Ir (111)/Ca3PN (100), lattice match 3 was studied in ML-r²SCAN+rVV10 with HSE06 band edges (remark: this method failed a lab check), where its n-type Schottky barrier equals 1.59 eV. Within ML-r²SCAN, the (100) surface of Sc2HfNi3 (space group Cmmm) is found to have a workfunction of 3.83 eV. Within ML-r²SCAN, monoclinic KCeGeSe4 (space group P21) is found to have an optical dielectric constant of 5.35. The (010) surface plane of monoclinic LuMnAlSb4O15 (space group Cc) was studied in ML-r²SCAN, where its ionization energy equals 7.14 eV.